Estimates for ideal, clean interfaces

{"formula": "Cu2GeTe3(010) on a Nb2GaC(0001) substrate", "xc": "ML-estimated r²SCAN+rVV10", "W_sep [J m-2]": 2.86}
{"formula": "Pnna GeAsSe(001) on R-3m CdCN2(01-12)", "xc": "ML-estimated r²SCAN+rVV10", "W_sep [J m-2]": 0.3}
{"formula": "V3B2(201) on a MnF2(100) substrate", "xc": "ML-estimated r²SCAN+rVV10", "remark": "this method failed a lab check: work of separation", "W_sep [J m-2]": 1.95}
{"formula": "InOF(011) on a GdVO4(100) substrate", "xc": "ML-estimated r²SCAN+rVV10", "W_sep [J m-2]": 1.34}